Surrogate-model predictions

According to ML-predicted HSE06, a complex of a vacancy on the O site and an extra, interstitial Co atom in monoclinic HfO2 (remark: shallow levels aren't counted) has a position of the -2/-3 level above the VBM of 5.63 eV.